Values estimated by a neural network for known or invented materials

With ML-r2SCAN+rVV10, we obtain for SnGeSe4 (space group P-42c) (at 300 K) a constant-volume heat capacity of 1.37 MJ/(m³ K). Calculations on tetragonal HFeSe2O6 (space group #122) with ML-r2SCAN+U yield a longitudinal wave velocity of 4.09 km s⁻¹. Calculations on tetragonal GaIn3Hf12 (space group #123) with ML-r2SCAN yield an electronic DOS g(EF) of 0.71 per eV per atom. With ML-r2SCAN and r2SCAN+rVV10, we obtain for monoclinic Mg2Sr2P3 (space group #12) a n_max − n_min of 0.129. Calculations on the hexagonal Zr3Al3C5(0001)/rhombohedral Bi2Te2Se(0001) interface with ML-r2SCAN+rVV10 yield a shortest nearest-neighbour distance across the interface of 2.72 Å. With ML-r2SCAN+U, we obtain for tetragonal Ir4Ni2CoMnO12 (space group #115) a μ0M of 0.083 T. With ML-r2SCAN, we obtain for tetragonal Ti8Er3Si5Ge9 (space group #139) a lowest volume plasmon energy Ep of 17.9 eV. With ML-r2SCAN, we obtain for tetragonal ZrBa4O6 (space group #139) a conduction-band effective mass parallel to the ab plane of 0.68 m₀.